Machine-learning estimates, not calculations

monoclinic HfO2, complex of Na at an interstitial site and one Cu atom in an interstitial position at nearest-neighbour separation / estimated HSE06 / binding energy (positive if they attract) (Cu_i(+2) + Na_i(+1) → Cu_i–Na_i(+3)) -0.29 eV
beta-Ga2O3 (C2/m), nearest-neighbor pair of substitutional cadmium on the gallium sublattice and beryllium on the gallium site / ML-HSE06 / binding energy (positive if they attract) (Be_Ga(0) + Cd_Ga(-1) → Be_Ga–Cd_Ga(-1)) 0.28 eV
diamond cubic Si (#227), substitutional Zn paired with vanadium in an interstitial position / estimated HSE06 / binding energy E_b for Fermi level at the valence band maximum (isolated defects minus complex) 1.64 eV
hafnon, HfSiO4, single La atom replacing Hf and C occupying one Hf site on neighbouring sites / surrogate HSE06 / binding energy associated with C_Hf(-4) + La_Hf(-1) → C_Hf–La_Hf(-5) -0.65 eV